Estimates for ideal, clean interfaces

When Fm-3m HfO2(111) on P63mc ZnO(0001)A is calculated with ML-estimated r²SCAN+rVV10, the work per unit area to separate the interface into two free surfaces is 1.97 J m⁻².
We ran ML-estimated r²SCAN+rVV10 on YGe (010) [Cmcm] on top of KAs (010) [P2_12_12_1] (remark: this method failed a lab check: work of separation) and found that its work per unit area to separate the interface into two free surfaces is 0.33 J m⁻².
We ran ML-estimated r²SCAN+rVV10 on CaAg (010) [Cmcm] on top of Pt3Ge2 (100) [Pnma] and found that its work per unit area to separate the interface into two free surfaces is 2.87 J m⁻².
We ran ML-estimated r²SCAN+rVV10 on LuPd (100) [Pm-3m] on top of Ca3SnO (100) [Pm-3m] (remark: this method failed a lab check: work of separation) and found that its work per unit area to separate the interface into two free surfaces is 1.33 J m⁻².
We ran ML-estimated r²SCAN+rVV10 on R-3c LaAlO3(11-20) on Fm-3m Xe(110) and found that its work per unit area to separate the interface into two free surfaces is 0.24 J m⁻².
We ran ML-estimated r²SCAN+rVV10 on PrH2 (111) [Fm-3m] on top of TaB (001) [Cmcm] and found that its work per unit area to separate the interface into two free surfaces is 2.38 J m⁻².
When In (101) [I4/mmm] on top of CaO (100) [Fm-3m] is calculated with ML-estimated r²SCAN+rVV10 (remark: this method failed a lab check: work of separation), the work per unit area to separate the interface into two free surfaces is 0.6 J m⁻².
When Ru2Si (100) [Pnma] on top of InSiTe3 (0001) [P-31m] is calculated with ML-estimated r²SCAN+rVV10 (remark: this method failed a lab check: work of separation), the work per unit area to separate the interface into two free surfaces is 2.31 J m⁻².
We ran ML-estimated r²SCAN+rVV10 on P63/mmc Cd(0001) on P-31m PbSb2O6(11-20) (remark: this method failed a lab check: work of separation) and found that its work per unit area to separate the interface into two free surfaces is 1.05 J m⁻².
When P63/mmc Os(0001) on R-3m KSmS2(10-14) is calculated with ML-estimated r²SCAN+rVV10 (remark: this method failed a lab check: work of separation), the work per unit area to separate the interface into two free surfaces is 1.38 J m⁻².
When Fm-3m Au(110) on Im-3m Cr(111) is calculated with ML-estimated r²SCAN+rVV10, the work per unit area to separate the interface into two free surfaces is 3.64 J m⁻².
When a K (110)/NbB (111) (CrB type) stack is calculated with ML-estimated r²SCAN+rVV10 (remark: this method has passed no lab check, and failed one on pairs that react), the reversible work per unit area to separate the interface into two free surfaces is 0.98 J m⁻².
When Pbcn FeAl3Si2(110) on Immm RbO(011) is calculated with ML-estimated r²SCAN+rVV10 (remark: this method failed a lab check: work of separation), the work per unit area to separate the interface into two free surfaces is 0.42 J m⁻².
When a Pt3Sn (111)/CaO (110) (rock salt type) stack is calculated with ML-estimated r²SCAN+rVV10 (remark: this method failed a lab check: a work of adhesion's change between two substrates), the reversible work per unit area to separate the interface into two free surfaces is 1.88 J m⁻².
When P-6m2 WC(10-11) on Cmcm CrB(010) is calculated with ML-estimated r²SCAN+rVV10, the work per unit area to separate the interface into two free surfaces is 4.88 J m⁻².
We ran ML-estimated r²SCAN+rVV10 on Co2Si (001) [Pnma] on top of Cr2O3 (01-12) [R-3c] (remark: this method failed a lab check: work of separation) and found that its work per unit area to separate the interface into two free surfaces is 1.99 J m⁻².